Surrogate-model predictions

Compound; Theory; Remark; Work of separation W_sep [J m⁻²]
cubic ruthenium aluminide (110) on top of orthorhombic barium hydride (001); ML-estimated r2SCAN+rVV10; this method failed a lab check: work of separation; 1.37
rhombohedral Bi2GeTe4(0001) on top of cubic germanium telluride (111); ML-estimated r2SCAN+rVV10; -; 0.45
orthorhombic IrGe(011) on top of cubic sodium chloride (100); ML-estimated r2SCAN+rVV10; this method failed a lab check: work of separation; 0.38
I4/mcm Ni2B(110) on P4/mmm SrNb4O6(001); ML-estimated r2SCAN+rVV10; -; 1.74
orthorhombic IrGe(001) on top of rhombohedral HgIn(11-20); ML-estimated r2SCAN+rVV10; -; 1.89
orthorhombic vanadium monoboride (010) on top of trigonal CaMg2As2(0001); ML-estimated r2SCAN+rVV10; this method failed a lab check: work of separation; 1.75
Nb(110) on Nb2O5(100) (B-type pentoxide structure); ML-estimated r2SCAN+rVV10; this method failed a lab check: a work of adhesion's change between two substrates; 3
P63/mcm Hf5Al3N(10-10) on P63/mcm Zr5Si3(10-10); ML-estimated r2SCAN+rVV10; -; 4.19